a-Si25Ta5.5Ti1.9O67.6 was studied in an ML model of a learned potential, where its mass density equals 3.04 g/cc.
orthorhombic Sc4NS (space group Cmc2_1) was studied in ML-DFT (r2SCAN), where its incompressibility equals 96 GPa.
KMgAs4 (space group P2/m) was studied in ML-r2SCAN+rVV10, where its κ_L (avg., isotopically pure, 300 K, r2SCAN-BTE) equals 2.52 W/m·K.
Within ML-DFT (r2SCAN), a single gallium impurity atom in cubic Y (space group Fm-3m) is found to have a heat of solution ΔH_sol from the pure element of -0.94 eV.